Surrogate-model predictions

{"compound": "Fd-3m LaRh2(100) on Pm-3m MgAu(100)", "method": "ML-r2SCAN+rVV10", "ideal work of separation [J/m2]": 2.5}
{"compound": "YPd₃(111) with a RhTe(101̄0) overlayer", "method": "ML-r2SCAN+rVV10", "ideal work of separation [J/m2]": 1.7}
{"compound": "MgO(100) with an Ar(100) overlayer", "method": "ML-r2SCAN+rVV10", "ideal work of separation [J/m2]": 0.2}
{"compound": "Ti(0001) with a FePt(001) overlayer", "method": "ML-r2SCAN+rVV10", "ideal work of separation [J/m2]": 6.1}
{"compound": "Cu₂ZnSiTe₄(110) with a TiB₂(101̄2) overlayer", "method": "ML-r2SCAN+rVV10", "remark": "this method failed a lab check: work of separation", "ideal work of separation [J/m2]": 2.2}
{"compound": "Nb₃S₄(101̄0) with a V₃B₂(201) overlayer", "method": "ML-r2SCAN+rVV10", "ideal work of separation [J/m2]": 2.4}
{"compound": "GaSb(111)B with a Mg₄Ta₂O₉(0001) overlayer", "method": "ML-r2SCAN+rVV10", "ideal work of separation [J/m2]": 1}
{"compound": "MgPd(100) with a CuTe(001) overlayer", "method": "ML-r2SCAN+rVV10", "ideal work of separation [J/m2]": 1.3}
{"compound": "Ccce AuSn4(001) on Fm-3m Pd(100)", "method": "ML-r2SCAN+rVV10", "ideal work of separation [J/m2]": 3.3}
{"compound": "K₂MgH₄(001) with a VFeSb(110) overlayer", "method": "ML-r2SCAN+rVV10", "ideal work of separation [J/m2]": 0.8}
{"compound": "Cu(001) on CaSnO3(001) (orthorhombic perovskite structure)", "method": "ML-r2SCAN+rVV10", "remark": "this method failed a lab check: a work of adhesion's change between two substrates", "ideal work of separation [J/m2]": 1.5}
{"compound": "BeO(112̄0) with a RbNdS₂(101̄4) overlayer", "method": "ML-r2SCAN+rVV10", "ideal work of separation [J/m2]": 0.6}